Estimates from a network trained on simulations for possibly hypothetical materials (not simulated directly).

With ML-r²SCAN+U, we obtain for CaMn2O4 (Pbcn) (remark: without LO-TO splitting) a highest optical phonon frequency at Γ of 712 cm^-1.

Calculations on monoclinic O7W2Y2 (C2/m) with ML-r²SCAN+U (remark: without LO-TO splitting) yield a highest optical phonon frequency at Γ of 773 cm^-1.

Calculations on tetragonal GaInMgSe4 (I-4) with ML-r²SCAN+rVV10 (remark: without LO-TO splitting) yield a highest optical phonon frequency at Γ of 292 cm^-1.

With ML-r²SCANh, we obtain for orthorhombic Nb4O15Ra5 (Pna2_1) (remark: without LO-TO splitting) a highest optical phonon frequency at Γ of 859 cm^-1.

With ML-r2SCAN, we obtain for monoclinic B2LaO6Sc (P2_1/m) (remark: without LO-TO splitting) a highest optical phonon frequency at Γ of 1365 cm^-1.

With ML-r²SCAN+D4, we obtain for orthorhombic BiO2SSb (C222_1) (remark: without LO-TO splitting) a highest optical phonon frequency at Γ of 595 cm^-1.

With ML-r²SCAN+rVV10, we obtain for triclinic ordered KBeC2I0.5Cl0.5N2 (P1) (remark: without LO-TO splitting) a highest optical phonon frequency at Γ of 2323 cm^-1.

Calculations on orthorhombic Cs2Se4TiZn (Fddd) with ML-HSEsol (remark: without LO-TO splitting) yield a highest optical phonon frequency at Γ of 375 cm^-1.

With ML-r2SCAN, we obtain for cubic CsGe (P-43n) (remark: without LO-TO splitting) a highest optical phonon frequency at Γ of 247 cm^-1.

Calculations on monoclinic ordered GeSe0.5S1.5 (Cm) with ML-r²SCAN+rVV10 (remark: without LO-TO splitting) yield a highest optical phonon frequency at Γ of 442 cm^-1.

With ML-r2SCAN, we obtain for orthorhombic B4TaY2 (Immm) (remark: without LO-TO splitting) a highest optical phonon frequency at Γ of 757 cm^-1.

With ML-r2SCAN, we obtain for monoclinic NbO5Sb (Cc) (remark: without LO-TO splitting) a highest optical phonon frequency at Γ of 904 cm^-1.

Calculations on NiFeF4 (Cmmm) with ML-r²SCAN+U (remark: without LO-TO splitting) yield a highest optical phonon frequency at Γ of 516 cm^-1.

With ML-r2SCAN, we obtain for cubic N8Sc7V (Fm-3m) (remark: without LO-TO splitting) a highest optical phonon frequency at Γ of 643 cm^-1.

Calculations on rhombohedral OPSmZn (R-3m) with ML-r2SCAN (remark: without LO-TO splitting) yield a highest optical phonon frequency at Γ of 461 cm^-1.

With ML-r2SCAN, we obtain for rhombohedral Hf9N24Ta7 (R-3) (remark: without LO-TO splitting) a highest optical phonon frequency at Γ of 808 cm^-1.